Estimated by a model fitted to DFT

| Compound | Theory | Remark | Work of separation [J/m²] |
|---|---|---|---|
| P6_3/mmc Be(10-11) on an I-42d MgSiAs2(001) substrate | surrogate r2SCAN+rVV10 | this method failed a lab check: work of separation | 1.71 |
| I4_1/amd Sn(101) on an I-42d CuAlS2(110) substrate | surrogate r2SCAN+rVV10 | this method failed a lab check: work of separation | 0.62 |
| P-3m1 MgCl2(0001) on a P4/nmm BaHCl(001) substrate | surrogate r2SCAN+rVV10 | - | 0.18 |
| F-43m AlSb(110) on Fd-3m La2Zr2O7(110) | surrogate r2SCAN+rVV10 | - | 0.85 |
| Fm-3m Pt(111) on a F-43m ZnSe(110) substrate | surrogate r2SCAN+rVV10 | this method failed a lab check: work of separation | 1.67 |
| R-3m B(01-12) on Pbcn BiVO4(010) | surrogate r2SCAN+rVV10 | - | 2.84 |
| I4/m Ga2Te5(100) on a Pnma YCuS2(001) substrate | surrogate r2SCAN+rVV10 | - | 0.27 |
| Fd-3m Si(110) on a P4_2/m PdS(110) substrate | surrogate r2SCAN+rVV10 | - | 1.99 |
| Fd-3m ZrMo2(110) on a Fm-3m LaN(100) substrate | surrogate r2SCAN+rVV10 | this method failed a lab check: work of separation | 2.57 |
| Im-3m Fe(100) on a P4/nmm ThOS(001) substrate | surrogate r2SCAN+rVV10 | this method failed a lab check: work of separation | 2.5 |
| Fd-3m Mg2GeO4(111) on a Fddd Ag2SeO4(001) substrate | surrogate r2SCAN+rVV10 | - | 1.92 |
| P6_3/mmc Mg(0001) on a R-3m Ba2NF(10-14) substrate | surrogate r2SCAN+rVV10 | this method failed a lab check: work of separation | 0.75 |
| Pm-3m Cu3Au(111) on P-4m2 HgCdTe2(100) [zincblende (110)] | surrogate r2SCAN+rVV10 | this method failed a lab check: work of separation | 1.17 |
| I4/mmm TiAl3(112) on a Pm-3m VRh3(110) substrate | surrogate r2SCAN+rVV10 | - | 4.4 |
| Cmmm Nb5B6(010) on a C2/c Lu2SiO5(10-1) substrate | surrogate r2SCAN+rVV10 | this method failed a lab check: work of separation | 1.93 |
| Cc Ga2Se3(010) on F-43m ScNiSb(110) | surrogate r2SCAN+rVV10 | - | 1.29 |